Machine-learning estimates, not calculations

Crystal; Theory; Remark; Work of separation [J/m²]
P63/mmc AlTi4N3(0001) on Fm-3m HfB12(110); surrogate r²SCAN+rVV10; -; 5.48
I4/mmm Hf3Te2(001) on P-4m2 InGaAs2(001) [zincblende (100)]; surrogate r²SCAN+rVV10; this method failed a lab check: work of separation; 0.36